README: all listed values are machine-learned estimates of what the stated method would give and should not be cited as calculations or measurements. Some random noise has been added.

The binding energy (positive if they attract) (between neutral defects) for bismuth substituting for nitrogen complexed with antimony substituting for nitrogen in BN (F-43m), according to estimated HSE06 hybrid DFT, is about 0.94 eV.
As for the F–Zr complex (F_C–Zr_i) in 3C-silicon carbide (F-43m), the binding energy Eb for neutral pair from neutral constituents (positive means attraction) with estimated HSE06 hybrid DFT comes out at 4.3 eV.
In estimated HSE06 hybrid DFT, the binding energy of the complex (neutral pair from neutral constituents, energy cost of separating the pair) associated with Cl at the O position neighboring interstitial vanadium in bixbyite indium oxide (Ia$\bar{3}$) is -1.5 eV.
According to estimated HSE06 hybrid DFT, the pair dissociation energy (energy needed to split the neutral pair into isolated neutral defects) for an adsorbed boron atom next to scandium at a site normally held by Mo in ML MoSe$_2$ equals about 1.7 eV.
Question: For beryllium on the zinc site next to zirconium at an interstitial site (Be_Zn–Zrᵢ) in cubic zinc selenide, what is the binding energy (positive if they attract) (between neutral defects) in estimated HSE06 hybrid DFT? Answer: 0.9 eV.
Checked the estimated HSE06 hybrid DFT complex binding energy (positive = bound) for neutral defects for a complex of the Mn interstitial and P on the In site in CuAu-I ordered InGaAs2 (P-4m2, #115, long-range-ordered alloy) and got 1.6 eV.
